Formula  Symmetry  Case  Theory  Remark  Result
B₃Fe₄  Pnma, orthorhombic  (0 1 0) face  ML-r²SCAN  -  E_surf 2.75 J/m²
beta-AgIO₃  -  -  ML-HSE  -  predicted band gap Eg 3.70 eV
OTe₂Y₂  C2/m, monoclinic  point defect Cl_O, under the most favorable growth conditions for the defect  ML-r²SCAN with HSE06 band edges  further charges may be stable  defect formation energy at mid-gap 0.60 eV
crystalline Zr₃WC₄ gate electrode on ZrO₂  -  -  ML-r²SCAN  a learned potential made the glass  unrelaxed work of separation 2.01 J/m²
Au₃Ca₉Cl₁₈HK₄  R3̄m, rhombohedral  -  ML-r²SCAN+rVV10  -  bulk elastic modulus 25.4 GPa
LaSiON glass (21 at.% La, 19.3 at.% Si, 38.8 at.% O and 20.9 at.% N)  -  -  ML-r²SCAN+rVV10  a learned potential made the glass  dens. 4.99 g cm⁻³
AlO₆ScW  P3̄1c, trigonal  -  ML-r²SCAN  -  mh 2.87 m₀
Hf6PtSb2  R-3m  -  ML-r²SCAN  -  predicted band gap Eg 0.00 eV
BeLa₂O₁₀Zr₃  P4/mnc, tetragonal  -  ML-G0W0 with spin-orbit coupling  -  predicted band gap Eg 5.36 eV
AlAsP (P fraction 0.5625)/Al₀.₈₁₂₅Ga₀.₁₈₇₅As₀.₇₅Sb₀.₂₅ heterojunction (substrate: GaAs(001))  -  -  ML-HSE06 + spin-orbit coupling  this method failed a lab check  valence band offset of the first layer with respect to the second layer -0.80 eV
LaLuO3/KTa0.5Nb0.5O3 on SrTiO3(001)  -  -  an ML model of a dielectric-dependent hybrid + spin-orbit coupling  this method failed a lab check  valence band offset of the first layer with respect to the second layer 0.56 eV
CaMo₁₃N₉  P6̄m2, hexagonal  -  ML-r²SCAN  -  predicted band gap Eg 0.00 eV
amorphous SiO2/HfO2 with an oxide layer of 75% C and 25% Lu  -  -  ML-r²SCAN  a learned potential made the glass; this method failed a lab check; the HfO2 is largely crystalline  ΔVt -0.460 V
LaAl0.5Sc0.5O3/NaTa0.5Nb0.5O3 on SrSnO3(001)  -  -  an ML model of a dielectric-dependent hybrid + spin-orbit coupling  this method failed a lab check  valence band offset of the first layer with respect to the second layer -0.18 eV
Al₂SbSc₅  I4/mcm, tetragonal  -  ML-r²SCAN  -  predicted band gap Eg 0.00 eV
Cu₃Mn₂P₄Sr₂  P4/mmm, tetragonal  diffusion of interstitial manganese, path: the easiest  ML-r²SCAN on a learned potential's paths  -  diffusion barrier 0.87 eV
Mo (110) in contact with BaO-ended cubic perovskite-structured BaSnO₃ (001)  -  -  ML-r²SCAN+rVV10 with HSE06 band edges  -  ΦBn -0.64 eV
O₅PaTa  Cmcm, orthorhombic  -  ML-evGW0  -  predicted band gap Eg 4.93 eV
N₆Nb₅  C2/m, monoclinic  (0 1 0) face  ML-r²SCAN  -  electron work function 3.10 eV
AlGaAs (Al fraction 0.8125)/In₀.₂₅Al₀.₁₈₇₅Ga₀.₅₆₂₅As₀.₁₂₅Sb₀.₈₇₅ heterojunction (substrate: GaSb(001))  -  -  ML-HSE06 + spin-orbit coupling  this method failed a lab check  conduction band offset of the second layer with respect to the first layer 0.17 eV
Y₀.₇Zr₀.₃O₁.₆₅/Ge gate stack  -  -  ML-r²SCAN with hybrid band edges  a learned potential made the glass; this method failed a lab check  conduction band offset of the insulator with respect to the semiconductor 2.52 eV
NaSc7Ti2N10  R3m  -  ML-DFT-LDA  -  E_form -2.01 eV/atom
Zn (0001) in contact with rhenium diboride-structured ReB₂ (101̄0)  -  -  ML-r²SCAN+rVV10  this method failed a lab check  work of separation 2.76 J/m²
CaIn₂Se₄  Pm, monoclinic  -  ML-r²SCAN+rVV10  -  electron band mass 0.224 m₀
Ia3̄ In₂O₃ (110) covered by F4̄3m GaN (100)  -  -  ML-r²SCAN+rVV10  this method failed a lab check  work of separation 2.94 J/m²
Li2Ga2Se3S  C2  Se vacancy  ML-r²SCAN with HSE06 band edges  further charges may be stable  transition level ε(1-/0) measured from the VBM 2.67 eV
In0.1875Ga0.8125P/In0.1875Ga0.8125Sb on InP0.75Sb0.25(001)  -  -  ML-HSE06 + spin-orbit coupling  this method failed a lab check  conduction band offset of the second layer with respect to the first layer 0.43 eV
ZnMnTi2O6  R3  -  ML-HSE  -  high-frequency dielectric constant ε∞ 5.00
RbKAl2Cl8  R-3  -  ML-r²SCAN+rVV10  -  mh 10.4 m₀
glassy Co-Fe-Zr (23 at.% Fe and 4 at.% Zr, balance Co)  -  -  ML-r²SCAN  a learned potential made the glass  dens. 8.48 g cm⁻³
bilayer ZnAl2S4 (group 160)  -  -  ML-r²SCAN+rVV10  this method failed a lab check  work of separation 0.449 J/m²
KN₅Zr₄  R3̄m, rhombohedral  -  ML-r²SCAN  -  modulus of rigidity (G) 102 GPa